| crystal | symmetry | system | theory | remark | result |
|---|---|---|---|---|---|
| triclinic La6WO12 | P1 | - | ML-r2SCAN, quasi-harmonic to first order | - | mean linear thermal expansion coefficient at 300 K from r2SCAN 8.7 ppm/K |
| cubic Nb6WBi | F4132 | migration of the W interstitial, path: the easiest | ML-r2SCAN on a learned potential's paths | - | barrier height for migration 0.68 eV |
| monoclinic In2TeSe2 | Cc | Co_In | ML-r2SCAN+rVV10 with HSE06 band edges | further charges may be stable | trap level Et − Ev (0/1-) 0.50 eV |
| P63/mmc GaS(0001) on I4/mmm Ba2PbO4(110), fit 2 | - | - | ML-r2SCAN+rVV10 with HSE06 band edges | - | valence band offset Ev(film) − Ev(substrate) 0.42 eV |
| tetragonal V49Ni11Si12 | P422 | Va_V⁰, V-rich | ML-r2SCAN meta-GGA | - | E_form 0.57 eV |
| Ce (001)–orthorhombic perovskite-structured YAlO3 (100) interface | - | - | ML-r2SCAN+rVV10 | this method failed a lab check | separation work 1.71 J m⁻² |
| amorphous Al61Si35Pb4 oxynitride with 46% N | - | - | ML-r2SCAN+rVV10 | a learned potential made the glass | modulus of elasticity in tension 174 GPa |
| hexagonal SrCaTiF8 | P63/mmc | - | ML-r2SCAN meta-GGA | - | CBM effective mass 20.6 m_0 |